ML estimates for known or invented materials.

| compound | symmetry | system | method | remark | result |
|---|---|---|---|---|---|
| Sr4TiAu | P4/mmm | - | ML-DFT-r2SCAN | - | bulk modulus 21.6 GPa |
| TiSb$_{2}$S$_{6}$ | I2$_{1}$3, No. 199 | - | ML-r2SCAN+rVV10 | without LO-TO splitting | maximum zone-center phonon frequency (no LO-TO splitting) 368 cm-1 |
| Zr | P6$_{3}$/mmc, No. 194 | dilute solid solution of manganese | ML-DFT-r2SCAN | - | solution energy relative to the elemental solute 0.36 eV |
| Al$_{0.4375}$Ga$_{0.5625}$P$_{0.6875}$Sb$_{0.3125}$–In$_{0.5}$Al$_{0.5}$As$_{0.5}$P$_{0.5}$ heterointerface, coherently strained to (001)-oriented GaAs$_{0.9375}$P$_{0.0625}$ | - | - | ML-HSE06 + spin-orbit coupling | this method failed a lab check | conduction-band edge of the second layer above that of the first layer 0.01 eV |
| V5Te2S3O20F5 | P-1 | - | ML-r2SCAN+U | - | effective mass (holes) 13.4 m_0 |
| (Ti,Dy)O$_{x}$-inserted amorphous SiO$_{2}$/HfO$_{2}$ (inserted cations: 75% Ti, 25% Dy) | - | - | ML-DFT-r2SCAN | a learned potential made the glass; this method failed a lab check; the HfO2 is largely crystalline | threshold voltage shift -0.125 V |
| Ir$_{5}$Cu$_{4}$Si$_{4}$ | I4/m, No. 87 | - | ML-DFT-r2SCAN | - | electrical resistivity at 300 K 30.9 μΩ-cm |
| 45BaO–40ZrO$_{2}$–15TiO$_{2}$ glass (mol%) | - | - | ML-DFT-r2SCAN | a learned potential made the glass | DC dielectric constant 16.8 |
| Zr$_{3}$GeO$_{8}$(001) on a rhombohedral MoS$_{2}$(0001) substrate | - | - | ML-r2SCAN+rVV10 with HSE06 band edges | - | valence-band edge of the film above that of the substrate -3.01 eV |
| Ge–ZnS$_{0.5}$Se$_{0.25}$Te$_{0.25}$ heterointerface, coherently strained to (110)-oriented Si$_{0.625}$Ge$_{0.375}$ | - | - | ML-HSE06 + spin-orbit coupling | this method failed a lab check | conduction-band edge of the second layer above that of the first layer 0.15 eV |
| CaNi$_{6}$Si$_{4}$ | P$\bar{6}$m2, No. 187 | - | ML-DFT-r2SCAN | - | bulk modulus 172 GPa |
| fcc Pd | - | dilute solid solution of silicon | ML-DFT-r2SCAN | - | solution energy relative to the elemental solute -1.83 eV |